Machine-learning estimates, not calculations

* low-temperature chromium triiodide (0001)/trigonal zirconium diselenide (0001) interface: ML-predicted r²SCAN+rVV10 work of separation 0.29 J/m²
* cerium(001) on carbon(110) (diamond type): ML-predicted r²SCAN+rVV10 (remark: this method failed its lab check) work of separation 4.3 J/m²